junction between Ga0.6875In0.3125As and In0.4375Al0.3125Ga0.25As (substrate: In0.25Ga0.75As(001))
functional: ML-HSE06 + SOC
remark: this method failed a lab check
valence-band offset (In0.3125Ga0.6875As minus In0.4375Al0.3125Ga0.25As): 0.14 eV

junction between Ga0.3125In0.6875As and ZnS0.3125Se0.125Te0.5625 (substrate: InP(001))
functional: ML-HSE06 + SOC
remark: this method failed a lab check
valence-band offset (In0.6875Ga0.3125As minus ZnS0.3125Se0.125Te0.5625): 0.38 eV

junction between MgSe and GaSb0.4375As0.5625 (substrate: ZnTe(001))
functional: ML-HSE06 + SOC
remark: this method failed a lab check
valence-band offset (MgSe minus GaAs0.5625Sb0.4375): -2.12 eV

junction between Sn0.03125Ge0.96875 and Ga0.5625In0.4375P (substrate: In0.875Al0.125P(001))
functional: ML-HSE06 + SOC
remark: this method failed a lab check
valence-band offset (Ge0.96875Sn0.03125 minus In0.4375Ga0.5625P): 0.89 eV

junction between GaP0.625As0.375 and Hg0.25Zn0.375Cd0.1875Mg0.1875Se (substrate: InP(001))
functional: ML-HSE06 + SOC
remark: this method failed a lab check
valence-band offset (GaAs0.375P0.625 minus Hg0.25Zn0.375Cd0.1875Mg0.1875Se): 0.74 eV

junction between CdO and Zn0.8125Mg0.1875O (substrate: ZnO(0001))
functional: ML-HSE06 + SOC
remark: this method failed a lab check
valence-band offset (CdO minus Mg0.1875Zn0.8125O): 0.46 eV

In0.3125Ga0.6875Sb/CdS0.4375Se0.5625 on InAs(110)
functional: ML-HSE06 + SOC
remark: this method failed a lab check
valence-band offset (In0.3125Ga0.6875Sb minus CdS0.4375Se0.5625): 1.78 eV

junction between AlAs and GaP0.6875As0.3125 (substrate: InP(001))
functional: ML-HSE06 + SOC
remark: this method failed a lab check
valence-band offset (AlAs minus GaAs0.3125P0.6875): -0.44 eV

junction between Ge and GaSb0.125P0.875 (substrate: AlAs0.5P0.5(001))
functional: ML-HSE06 + SOC
remark: this method failed a lab check
valence-band offset (Ge minus GaP0.875Sb0.125): 0.81 eV

junction between In0.25Al0.5625Ga0.1875Sb and GaSb (substrate: InP0.5Sb0.5(110))
functional: ML-HSE06 + SOC
remark: this method failed a lab check
valence-band offset (In0.25Al0.5625Ga0.1875Sb minus GaSb): -0.27 eV

junction between Al0.25In0.75P and In0.125Ga0.875As0.125Sb0.875 (substrate: GaSb(001))
functional: ML-HSE06 + SOC
remark: this method failed a lab check
valence-band offset (In0.75Al0.25P minus In0.125Ga0.875As0.125Sb0.875): -0.82 eV

junction between GaP0.375As0.625 and Ag0.625Si0.375 (substrate: GaAs(110))
functional: ML-HSE06 + SOC
remark: this method failed a lab check
valence-band offset (GaAs0.625P0.375 minus Si0.375Ag0.625): -0.33 eV

In0.625Al0.375As0.9375Sb0.0625/In0.6875Al0.3125As on In0.625Al0.375As(110)
functional: ML-HSE06 + SOC
remark: this method failed a lab check
valence-band offset (In0.625Al0.375As0.9375Sb0.0625 minus In0.6875Al0.3125As): 0.06 eV

junction between Ga0.75In0.25Sb and Al0.75In0.25Sb (substrate: InAs(110))
functional: ML-HSE06 + SOC
remark: this method failed a lab check
valence-band offset (In0.25Ga0.75Sb minus In0.25Al0.75Sb): 0.31 eV

Ge/Zn0.3125Mg0.6875S0.875Te0.125 on GaAs0.875Sb0.125(110)
functional: ML-HSE06 + SOC
remark: this method failed a lab check
valence-band offset (Ge minus Zn0.3125Mg0.6875S0.875Te0.125): 2.10 eV

junction between Al0.6875In0.3125N and GaN (substrate: Mg0.1875Zn0.8125O(0001))
functional: ML-HSE06 + SOC
remark: this method failed a lab check
valence-band offset (In0.3125Al0.6875N minus GaN): -0.11 eV

junction between Si0.625Ge0.3125Sn0.0625 and Mg0.6875Hg0.3125S (substrate: GaAs(001))
functional: ML-HSE06 + SOC
remark: this method failed a lab check
valence-band offset (Si0.625Ge0.3125Sn0.0625 minus Hg0.3125Mg0.6875S): 1.74 eV

junction between MgTe and MgTe0.875S0.125 (substrate: InAs(001))
functional: ML-HSE06 + SOC
remark: this method failed a lab check
valence-band offset (MgTe minus MgS0.125Te0.875): 0.01 eV

GaP0.75Sb0.25/MgS on GaAs(001)
functional: ML-HSE06 + SOC
remark: this method failed a lab check
valence-band offset (GaP0.75Sb0.25 minus MgS): 2.49 eV

junction between In0.5Ga0.5As0.8125P0.1875 and InAs (substrate: GaSb(001))
functional: ML-HSE06 + SOC
remark: this method failed a lab check
valence-band offset (In0.5Ga0.5As0.8125P0.1875 minus InAs): 0.14 eV

junction between In0.1875Al0.125Ga0.6875As0.625P0.375 and GaSb (substrate: GaAs(001))
functional: ML-HSE06 + SOC
remark: this method failed a lab check
valence-band offset (In0.1875Al0.125Ga0.6875As0.625P0.375 minus GaSb): -1.32 eV

In0.5625Ga0.4375Sb/In0.5625Al0.4375Sb on In0.5625Al0.4375Sb(001)
functional: ML-HSE06 + SOC
remark: this method failed a lab check
valence-band offset (In0.5625Ga0.4375Sb minus In0.5625Al0.4375Sb): 0.21 eV

Si0.34375Ge0.65625/Si0.5Ge0.5 on Si0.5Ge0.5(001)
functional: ML-HSE06 + SOC
remark: this method failed a lab check
valence-band offset (Si0.34375Ge0.65625 minus Si0.5Ge0.5): 0.16 eV

junction between In0.3125Ga0.6875As0.5625Sb0.4375 and Al0.5625Ga0.4375As0.625Sb0.375 (substrate: In0.9375Ga0.0625P(001))
functional: ML-HSE06 + SOC
remark: this method failed a lab check
valence-band offset (In0.3125Ga0.6875As0.5625Sb0.4375 minus Al0.5625Ga0.4375As0.625Sb0.375): 0.41 eV

Zn0.375Cd0.625Se/Zn0.25Cd0.625Mg0.125S on InP(001)
functional: ML-HSE06 + SOC
remark: this method failed a lab check
valence-band offset (Zn0.375Cd0.625Se minus Zn0.25Cd0.625Mg0.125S): 0.58 eV

junction between In0.0625Al0.375Ga0.5625Sb and Al0.3125Ga0.6875P0.1875Sb0.8125 (substrate: InP(001))
functional: ML-HSE06 + SOC
remark: this method failed a lab check
valence-band offset (In0.0625Al0.375Ga0.5625Sb minus Al0.3125Ga0.6875P0.1875Sb0.8125): 0.22 eV

junction between MgTe0.5625S0.4375 and In0.875Al0.125As0.5Sb0.5 (substrate: GaSb(001))
functional: ML-HSE06 + SOC
remark: this method failed a lab check
valence-band offset (MgS0.4375Te0.5625 minus In0.875Al0.125As0.5Sb0.5): -1.39 eV

In0.3125Ga0.6875As/InAs0.875Sb0.125 on In0.375Al0.625As(001)
functional: ML-HSE06 + SOC
remark: this method failed a lab check
valence-band offset (In0.3125Ga0.6875As minus InAs0.875Sb0.125): -0.36 eV

junction between Zn0.75Mg0.25O and Ga0.875Al0.125N (substrate: ZnO(10−10))
functional: ML-HSE06 + SOC
remark: this method failed a lab check
valence-band offset (Mg0.25Zn0.75O minus Al0.125Ga0.875N): -0.14 eV

junction between ZnTe and In0.5625Al0.0625Ga0.375As0.5Sb0.5 (substrate: ZnTe(110))
functional: ML-HSE06 + SOC
remark: this method failed a lab check
valence-band offset (ZnTe minus In0.5625Al0.0625Ga0.375As0.5Sb0.5): -0.50 eV

junction between Ga0.75In0.25As and AlP0.4375As0.5625 (substrate: GaAs(001))
functional: ML-HSE06 + SOC
remark: this method failed a lab check
valence-band offset (In0.25Ga0.75As minus AlAs0.5625P0.4375): 0.83 eV

In0.1875Al0.4375Ga0.375As0.375Sb0.625/InAs on InAs0.875P0.125(001)
functional: ML-HSE06 + SOC
remark: this method failed a lab check
valence-band offset (In0.1875Al0.4375Ga0.375As0.375Sb0.625 minus InAs): 0.27 eV